Ba8Mn3Sn3Se2O24 (space group P21/m) by ML-r²SCAN+U → phonon free energy at 600 K -80 meV atom⁻¹
Cs4UO2(PO4)2 (space group P42/nmc) by ML-DFT (r2SCAN) → phonon free energy at 600 K -99 meV atom⁻¹
Rh9Co7In14 (space group Fm-3m) by ML-DFT (r2SCAN) → phonon free energy at 600 K -175 meV atom⁻¹
ZrPd3 (space group P63/mmc) by ML-DFT (r2SCAN) → phonon free energy at 600 K -168 meV atom⁻¹
MgIn4P4Se (space group R3m) by ML-r²SCAN+rVV10 → phonon free energy at 600 K -144 meV atom⁻¹
MgMn2Si4O12 (space group P-1) by ML-r²SCAN+U → phonon free energy at 600 K 7 meV atom⁻¹
Al3SbTe3 (space group P63/m) by ML-r²SCAN+rVV10 → phonon free energy at 600 K -176 meV atom⁻¹
ZrNb6Al5Co7Ni2 (space group P63/mmc) by ML-DFT (r2SCAN) → phonon free energy at 600 K -110 meV atom⁻¹
Zn4As6N12S (space group I-43m) by ML-DFT (r2SCAN) → phonon free energy at 600 K -21 meV atom⁻¹
RaMgVO4F (space group C2/c) by ML-DFT (r2SCAN) → phonon free energy at 600 K -68 meV atom⁻¹
Sr3Al2Ge2 (space group Immm) by ML-DFT (r2SCAN) → phonon free energy at 600 K -179 meV atom⁻¹
V5C3Ga (space group P63/mcm) by ML-DFT (r2SCAN) → phonon free energy at 600 K -31 meV atom⁻¹
DyTaO4 (space group C2/c) by ML-DFT (r2SCAN) → phonon free energy at 600 K -50 meV atom⁻¹
NH4ZrSnF7 (space group Pmna) by ML-DFT (r2SCAN) → phonon free energy at 600 K 10 meV atom⁻¹
W2O5 (space group P21) by ML-DFT (r2SCAN) → phonon free energy at 600 K -34 meV atom⁻¹
Tb8MgZn3S16 (space group Pnma) by ML-DFT (r2SCAN) → phonon free energy at 600 K -142 meV atom⁻¹
La3Ga5O12 (space group Ia-3d) by ML-DFT (r2SCAN) → phonon free energy at 600 K -53 meV atom⁻¹
Sr4As2O (space group Cmce) by ML-r²SCAN+rVV10 → phonon free energy at 600 K -193 meV atom⁻¹
NaHoO2 (space group I41/amd) by ML-DFT (r2SCAN) → phonon free energy at 600 K -82 meV atom⁻¹
Rb3Lu(AsO4)2 (space group P-3m1) by ML-DFT (r2SCAN) → phonon free energy at 600 K -101 meV atom⁻¹
RbAlF4 (space group P43212) by ML-DFT (r2SCAN) → phonon free energy at 600 K -82 meV atom⁻¹
HfIn3CoAg2O9 (space group P-3m1) by ML-DFT (r2SCAN) → phonon free energy at 600 K -70 meV atom⁻¹
KNa2BO3 (space group Pmmn) by ML-DFT (r2SCAN) → phonon free energy at 600 K -53 meV atom⁻¹
NaSb(VO4)2 (space group R-3) by ML-DFT (r2SCAN) → phonon free energy at 600 K -49 meV atom⁻¹